Machine-learning estimates, not calculations

monoclinic HfO2, Cu atom at an interstitial site next to a Fe interstitial by surrogate HSE06 -> stabilization energy of the pair in Cu_i(-1) + Fe_i(0) → Cu_i–Fe_i(-1) 0.64 eV
4H-SiC (P6_3mc), interstitial vanadium diffusion, q=+1 by ML-predicted r2SCAN -> migration barrier 3.11 eV